Surrogate-model predictions

I4/mmm WSi2(110)/Immm Na2PtO2(001) interface | surrogate r²SCAN+rVV10 (remark: this method failed a lab check: work of separation) | interface separation energy: 0.9 J/m^2